Predictions of a model fitted to DFT for known or invented materials (not simulated directly):

Compound & Space group & Case & Method & Remark & Result \\
\hline
Ca6SnO8 & C2/c, no. 15 & - & ML-r2SCAN meta-GGA & - & electronic permittivity by r2SCAN 3.41 \\
Ti2Os(11-1) surface & Cm, no. 8 & - & ML-r2SCAN meta-GGA & - & surface energy 2.51 J/m² \\
melt-quenched amorphous Ga7S36Sn13Te44 & - & - & ML-r²SCAN+rVV10 & a learned potential made the glass & formation energy -0.17 eV/atom \\
crystalline Nb3ScC4 gate electrode on HfSiO4, interfacial oxygen 7 nm⁻² & - & - & ML-r2SCAN meta-GGA & a learned potential made the glass & unrelaxed work of separation 1.59 J/m² \\
Zr2SbO3 & P4/nmm & - & ML-r2SCAN meta-GGA & - & plasma frequency 4.86 eV \\
Hf2PN & I41/amd, no. 141 & - & ML-r2SCAN meta-GGA & - & formation energy -1.55 eV per atom \\
Cs4Ru2OCl10 & I4/mmm & - & ML-r²SCAN+rVV10 & without LO-TO splitting & highest zone-center phonon frequency 857 cm⁻¹ \\
Si0.8Nd0.2O1.16N0.5/4H-SiC heterojunction & - & - & ML-r²SCAN with hybrid band edges & a learned potential made the glass; this method failed a lab check; 4f levels left out & electron barrier 2.00 eV \\
melt-quenched amorphous B0.46C0.35H0.19 (density 2.052 g/cm³) & - & - & ML-r²SCAN+rVV10 & a learned potential made the glass & formation energy 0.26 eV/atom \\
Sr2HgSbP & P1 & at 300 K & ML-r²SCAN+rVV10 & - & isotopically pure lattice thermal conductivity 1.00 W/(m K) \\
Pt3Ga5 & P-43m, no. 215 & - & ML-r2SCAN meta-GGA & - & shear modulus 25.9 GPa \\
AgLa2 & I4/mcm, no. 140 & - & ML-HSE06 hybrid DFT & - & predicted band gap 0.00 eV \\